Estimated by a model fitted to DFT

surrogate r²SCAN+rVV10 run on bcc Nb (100)/hexagonal Nb₅N₆ (10-10) junction finished: work of separation = 4.01 J/m²
surrogate r²SCAN+rVV10 run on cubic ScPd₃ (111)/fcc Cu (100) junction finished: work of separation = 3.32 J/m²